Estimated by a model fitted to DFT

When cubic YMg(111) on top of cubic LuS(100) is calculated with ML-estimated r2SCAN+rVV10, the W_sep is 1.28 J/m2.

We ran ML-estimated r2SCAN+rVV10 on orthorhombic V2B3(010) on top of orthorhombic TlI(010) (remark: this method failed a lab check: work of separation) and found that its W_sep is 1.21 J/m2.

When cubic Ag(100) on top of cubic Ge(111) is calculated with ML-estimated r2SCAN+rVV10 (remark: this method failed a lab check: work of separation), the W_sep is 1.93 J/m2.

When R-3m Bi(0001) on F-43m AlAs(111)B is calculated with ML-estimated r2SCAN+rVV10 (remark: this method failed a lab check: work of separation), the W_sep is 0.61 J/m2.

When hexagonal Mo2GaC(0001) on top of rhombohedral Bi2Se3(0001) is calculated with ML-estimated r2SCAN+rVV10 (remark: this method failed a lab check: work of separation), the W_sep is 2.6 J/m2.

We ran ML-estimated r2SCAN+rVV10 on cubic CuAu3(100) on top of orthorhombic SiSe2(010) (remark: this method failed a lab check: work of separation) and found that its W_sep is 0.61 J/m2.

We ran ML-estimated r2SCAN+rVV10 on hexagonal Ti(10-10) on top of tetragonal TiAl(101) and found that its W_sep is 3.9 J/m2.

When hexagonal Zr3Al3C5(0001) on top of cubic SrPd2(111) is calculated with ML-estimated r2SCAN+rVV10, the W_sep is 2.58 J/m2.

We ran ML-estimated r2SCAN+rVV10 on cubic LaPt2(100) on top of tetragonal AlInP2(100) [zincblende (110)] (remark: this method failed a lab check: work of separation) and found that its W_sep is 1.91 J/m2.

We ran ML-estimated r2SCAN+rVV10 on cubic LaRu2(111) on top of tetragonal Ni2B(110) and found that its W_sep is 3.25 J/m2.

We ran ML-estimated r2SCAN+rVV10 on trigonal HfTe2(0001) on top of cubic PaIr3(110) and found that its W_sep is 1.69 J/m2.

When Fm-3m Pb(100) on Pnma SrRuO3(010) is calculated with ML-estimated r2SCAN+rVV10, the W_sep is 1.37 J/m2.